Predictions of a model fitted to DFT (not first-principles results)

Calculations on In2GaSb3 [I-4m2, No. 119] (300 K) with ML-r2SCAN+rVV10 yield a κL (isotopically pure) of 10.9 W/(m·K).
Calculations on Ta2Se3S6 [P-1, No. 2] (300 K) with ML-DFT-r2SCAN yield a κL (isotopically pure) of 3.7 W/(m·K).
With ML-r2SCAN+U, we obtain for FeV(AsO4)2F2 [P-1, No. 2] (300 K) a κL (isotopically pure) of 5.1 W/(m·K).
Calculations on BeZn2N2 [P-3m1] (at 300 K) with ML-DFT-r2SCAN yield a κL (isotopically pure) of 4.2 W/(m·K).
With ML-r2SCAN+rVV10, we obtain for RbAg3Sn4Ge3Si3Sb12 [R3, No. 146] (temperature: 300) an average LTC at room temperature excluding isotope scattering, from r2SCAN Boltzmann transport calculations of 0.68 W/(m·K).
With ML-DFT-r2SCAN, we obtain for Ca2Tl4C3Se4S2 [P-1, No. 2] (300 K) a κL (isotopically pure) of 0.42 W/(m·K).
Calculations on Eu2SiS4 [P4/m, No. 83] with ML-r2SCAN+rVV10 yield an average LTC at room temperature excluding isotope scattering, from r2SCAN Boltzmann transport calculations of 1.30 W/(m·K).
With ML-DFT-r2SCAN, we obtain for Mn2GaCr3Se8 [R-3m, No. 166] (300 K) a κL (isotopically pure) of 7.5 W/(m·K).